Calculated results with some random noise added

{"formula": "HfZrO4", "sg": "Pc", "case": "N on O's site next to Sr on Hf's site, an ordered alloy", "xc": "approximate DFT-HSE06", "complex binding energy for (N_O-Sr_Hf) (q = 0) formed from N_O (q = +2) + Sr_Hf (q = -2) (energy released on pairing) [eV]": 1.47}
{"formula": "beta-Ga2O3", "sg": "C2/m", "case": "substitutional lithium on the gallium site neighboring substitutional silicon on the gallium site", "xc": "approximate DFT-HSE06", "complex binding energy for (Li_Ga-Si_Ga) (q = -1) formed from Li_Ga (q = -2) + Si_Ga (q = +1) (energy released on pairing) [eV]": 1.12}